{"formula": "a-AlSiON (31.9 at.% Al, 10.1 at.% Si, 38.3 at.% O and 19.7 at.% N)", "xc": "an ML model of a learned potential", "density [g/cm³]": 2.92}